ML-r2SCAN+rVV10 with HSE06 band edges predicts that a film of monoclinic XeF4(10-2) on rhombohedral AlF3(10-14) has a band offset VBM(XeF4) − VBM(AlF3) of 2.04 eV.

ML-r2SCAN+rVV10 with HSE06 band edges gives P-4m2 AlInAs2(112) [zincblende (110)] on Ibam Sr2ZnAs2(110) a band offset VBM(AlInAs2) − VBM(Sr2ZnAs2) of -0.65 eV.

ML-r2SCAN+rVV10 with HSE06 band edges predicts that a film of cubic Ge(110) on hexagonal YCuO2(10-10) has a band offset VBM(Ge) − VBM(YCuO2) of 2.00 eV.

ML-r2SCAN+rVV10 with HSE06 band edges gives a film of tetragonal ZnGa2Te4(001) on tetragonal CaMoO4(101) a band offset VBM(ZnGa2Te4) − VBM(CaMoO4) of 3.42 eV.

ML-r2SCAN+rVV10 with HSE06 band edges predicts that a film of tetragonal Ba4As2O(001) on orthorhombic MgGeN2(010) has a band offset VBM(Ba4As2O) − VBM(MgGeN2) of 1.96 eV.

ML-r2SCAN+rVV10 with HSE06 band edges gives a film of tetragonal Sr4P2O(001) on cubic SrTiO3(110) a band offset VBM(Sr4P2O) − VBM(SrTiO3) of 2.76 eV.

ML-r2SCAN+rVV10 with HSE06 band edges predicts that a film of orthorhombic Ca2Si(100) on trigonal Si3N4(10-10) has a band offset VBM(Ca2Si) − VBM(Si3N4) of 2.79 eV.

ML-r2SCAN+rVV10 with HSE06 band edges gives a film of tetragonal BaO2(110) on tetragonal CdZnTe2(100) [zincblende (110)] a band offset VBM(BaO2) − VBM(CdZnTe2) of -0.71 eV.

ML-r2SCAN+rVV10 with HSE06 band edges gives a film of tetragonal NiSi3P4(100) on cubic GaN(110) a band offset VBM(NiSi3P4) − VBM(GaN) of 2.23 eV.

ML-r2SCAN+rVV10 with HSE06 band edges predicts that R-3m GaGeTe(0001) on I-42d CaGeN2(110) has a band offset VBM(GaGeTe) − VBM(CaGeN2) of 0.57 eV.

ML-r2SCAN+rVV10 with HSE06 band edges gives a film of tetragonal Ba2CaWO6(112) on cubic BaSnO3(110) a band offset VBM(Ba2CaWO6) − VBM(BaSnO3) of -0.03 eV.

ML-r2SCAN+rVV10 with HSE06 band edges gives a film of rhombohedral InSe(0001) on tetragonal Zr3GeO8(001) a band offset VBM(InSe) − VBM(Zr3GeO8) of 2.99 eV.

ML-r2SCAN+rVV10 with HSE06 band edges gives a film of cubic Gd2O3(110) on orthorhombic Ba2ZnSb2(011) (remark: 4f levels left out) a band offset VBM(Gd2O3) − VBM(Ba2ZnSb2) of -3.46 eV.

ML-r2SCAN+rVV10 with HSE06 band edges predicts that a film of orthorhombic Si2N2O(110) on hexagonal Ba4Ta2O9(0001), coincidence cell 2 has a band offset VBM(Si2N2O) − VBM(Ba4Ta2O9) of -0.06 eV.

ML-r2SCAN+rVV10 with HSE06 band edges gives a film of PuBr3-type DyCl3(010) on orthorhombic BaMgF4(010) (remark: 4f levels left out) a band offset VBM(DyCl3) − VBM(BaMgF4) of 1.90 eV.

ML-r2SCAN+rVV10 with HSE06 band edges gives I-42d ZnSnP2(100) on P63mc GaN(11-20) a band offset VBM(ZnSnP2) − VBM(GaN) of 1.36 eV.

ML-r2SCAN+rVV10 with HSE06 band edges predicts that a film of monoclinic AlGa3N4(010) [wurtzite (11-20)] on rhombohedral BaSnF6(11-20) has a band offset VBM(AlGa3N4) − VBM(BaSnF6) of 4.69 eV.

ML-r2SCAN+rVV10 with HSE06 band edges gives a film of InSe(0001) (P63/mmc) on aragonite-type LaBO3(011) a band offset VBM(InSe) − VBM(LaBO3) of 0.28 eV.

ML-r2SCAN+rVV10 with HSE06 band edges predicts that a film of tetragonal NbO2(100) on tetragonal BaO2(110) has a band offset VBM(NbO2) − VBM(BaO2) of 1.24 eV.

ML-r2SCAN+rVV10 with HSE06 band edges predicts that a film of rhombohedral RbLaS2(10-14) on orthorhombic Sr2SnS4(100) has a band offset VBM(RbLaS2) − VBM(Sr2SnS4) of 0.46 eV.

ML-r2SCAN+rVV10 with HSE06 band edges predicts that Fm-3m YN(100) on Fm-3m Rb2TeCl6(100), fit 2 has a band offset VBM(YN) − VBM(Rb2TeCl6) of 2.15 eV.

ML-r2SCAN+rVV10 with HSE06 band edges gives a film of tetragonal AgAlS2(103) on tetragonal CuGaS2(103), coincidence cell 2 a band offset VBM(AgAlS2) − VBM(CuGaS2) of -0.81 eV.

ML-r2SCAN+rVV10 with HSE06 band edges gives a film of trigonal SiO2(10-10) on tetragonal Rb2HgO2(001) a band offset VBM(SiO2) − VBM(Rb2HgO2) of -3.35 eV.

ML-r2SCAN+rVV10 with HSE06 band edges predicts that R-3m Sr3P2O8(0001) on Pnma Sb2S3(100) has a band offset VBM(Sr3P2O8) − VBM(Sb2S3) of -0.36 eV.

ML-r2SCAN+rVV10 with HSE06 band edges predicts that a film of cubic CsH(100) on β-C3N4(0001), coincidence cell 2 has a band offset VBM(CsH) − VBM(C3N4) of 2.60 eV.

ML-r2SCAN+rVV10 with HSE06 band edges gives a film of monoclinic Ag2ZnSiO4(010) on spinel ZnAl2S4(100) a band offset VBM(Ag2ZnSiO4) − VBM(ZnAl2S4) of -0.29 eV.

ML-r2SCAN+rVV10 with HSE06 band edges gives a film of scheelite CaWO4(112) on trigonal BaMg2Bi2(0001) a band offset VBM(CaWO4) − VBM(BaMg2Bi2) of -5.22 eV.

ML-r2SCAN+rVV10 with HSE06 band edges predicts that a film of orthorhombic Sb2Se3(100) on tetragonal CuAlS2(110) has a band offset VBM(Sb2Se3) − VBM(CuAlS2) of -0.16 eV.

ML-r2SCAN+rVV10 with HSE06 band edges gives a film of tetragonal AlInP2(112) [zincblende (110)] on rhombohedral MgPdF6(01-12) a band offset VBM(AlInP2) − VBM(MgPdF6) of 3.10 eV.

ML-r2SCAN+rVV10 with HSE06 band edges predicts that a film of tetragonal HfO2(101) on cubic TiCoSb(110) has a band offset VBM(HfO2) − VBM(TiCoSb) of -3.56 eV.

ML-r2SCAN+rVV10 with HSE06 band edges predicts that a film of cubic Ge(111) on orthorhombic HfGeTe4(010) has a band offset VBM(Ge) − VBM(HfGeTe4) of 0.15 eV.

ML-r2SCAN+rVV10 with HSE06 band edges predicts that a film of tetragonal CuInS2(101) on cubic RbMnF3(100) has a band offset VBM(CuInS2) − VBM(RbMnF3) of 1.19 eV.